{"compound": "tetragonal ZnSnP2 (zinc tin diphosphide)", "space_group": "P-4m2", "system": "(203) surface plane, from the bulk band edges", "method": "ML-r²SCAN+rVV10", "ionisation energy [eV]": 5.3}
{"compound": "Pb3Ta on amorphous Al2O3", "method": "ML-r2SCAN", "remark": "a learned potential made the glass", "unrelaxed interfacial separation energy per unit area [J/m²]": 0.3}